# Neural-network predictions for known or invented materials

Calculations on the (11-2) monoclinic In2PdGe surface [P21/m, no. 11] with ML-r2SCAN meta-GGA yield a work function φ of 4.24 eV.

Calculations on non-crystalline germanium-silicon-arsenic-antimony-selenium (10 at.% Ge, 16 at.% Si, 21 at.% As, 4 at.% Sb and 49 at.% Se) with an ML model of a learned potential yield a volumetric mass density of 3.88 g/cm3.

With ML-r2SCAN meta-GGA, we obtain for the (021) monoclinic AgBi11In20O48 surface [C2, no. 5] an ionization energy of 5.71 eV.

With ML-r2SCAN meta-GGA, we obtain for monoclinic MgZr2ZnF12 [P21/m, no. 11] a hole mass of 11.3 m_e.

Calculations on orthorhombic Mg3SO5I2 [Cmcm, no. 63] with ML-HSE06 hybrid DFT yield an estimated Eg of 4.38 eV.

Calculations on TiGe3Te2Se3O3 [I4/m] (at 300 K) with ML-r²SCAN+rVV10 yield a lattice thermal conductivity κ_pure of isotopically pure material of 2.86 W/(m·K).

With ML-r2SCAN meta-GGA, we obtain for triclinic CuSeO4 [P-1, no. 2] a bulk elastic modulus of 41.1 GPa.

With ML-r2SCAN meta-GGA, we obtain for the (011) surface of BaAlIn3O7 [Cmcm] an ionization energy of 5.63 eV.

Calculations on Li2ZrN2 [P-3m1] with ML-r2SCAN meta-GGA yield a static relative permittivity of 38.1.

With ML-r2SCAN meta-GGA, we obtain for a crystalline PdRu/HfO2 stack (remark: a learned potential made the glass) a rigid work of separation of 1.39 J/m².

With ML-r²SCAN+rVV10 with HSE06 band edges, we obtain for Fm-3m SrF2(111) on P21/c As2Se3(010) a valence band offset of the film with respect to the substrate of -3.86 eV.

Calculations on non-crystalline Si26.1Mg14O47.3N12.6 with ML-r2SCAN meta-GGA (remark: a learned potential made the glass) yield an estimated E_gap (incl. tail states) of 3.54 eV.